formula & space group & theory & remark & highest-frequency Γ mode without LO–TO splitting [cm-1] \\
\hline
tetragonal In2SbTe & P4/mmm & ML-r2SCAN+rVV10 & without LO-TO splitting & 126 \\